Estimated by a model fitted to DFT

Formula	Functional	Remark	Work of separation [J/m²]
F-43m GaSb(111)A/R-3m SnSb<sub>2</sub>Te<sub>4</sub>(0001) interface	ML-r2SCAN+rVV10	-	0.37
Fm-3m PaN(111)/Fm-3m Rh<sub>2</sub>P(111) interface	ML-r2SCAN+rVV10	-	4.19
Mg(0001) on YB-ended YB2(11−21) (aluminium diboride structure)	ML-r2SCAN+rVV10	this method has passed no lab check, and failed one on pairs that react	1.76
R-3m AgScO<sub>2</sub>(11-20)/Pnnm FeAs<sub>2</sub>(010) interface	ML-r2SCAN+rVV10	-	0.69